Estimated by a model fitted to DFT

estimated r2SCAN+rVV10 run on Fm-3m Cs2PbCl6(100) on Fm-3m NaI(100) finished: work of separation per unit area = 0.11 J/m2
estimated r2SCAN+rVV10 run on MoSe₂(0001) [P6₃/mmc] grown on LiF(100) [Fm3̄m] finished: work of separation per unit area = 0.3 J/m2
estimated r2SCAN+rVV10 run on TiAl(101) [P4/mmm] grown on ScRh₃(111) [Pm3̄m] finished: work of separation per unit area = 4.93 J/m2
estimated r2SCAN+rVV10 run on SrF₂(110) [Fm3̄m] grown on Ga₂AsP(112) [P4̄m2] [zincblende (110)] finished: work of separation per unit area = 0.74 J/m2
estimated r2SCAN+rVV10 run on Pnma Ir2Si(100) on P4/nmm TmOI(001) (remark: this method failed a lab check: work of separation) finished: work of separation per unit area = 0.91 J/m2
estimated r2SCAN+rVV10 run on I-42d AgAlS2(110) on P21/c NdPO4(010) finished: work of separation per unit area = 0.94 J/m2
estimated r2SCAN+rVV10 run on Tc(0001) [P6₃/mmc] grown on ZnTiO₃(0001) [R3̄] (remark: this method failed a lab check: work of separation) finished: work of separation per unit area = 1.51 J/m2
estimated r2SCAN+rVV10 run on Pb(111) on LaScO3(010) (orthorhombic perovskite structure) (remark: this method failed a lab check: a work of adhesion's change between two substrates) finished: interface separation energy = 1 J/m2